Estimates for ideal, clean interfaces

According to ML-r²SCAN+rVV10, P-3m1 TiSe2(0001) on P4/mmm MnIr(110) has an ideal work of separation (W_sep) of 1.7 J m⁻².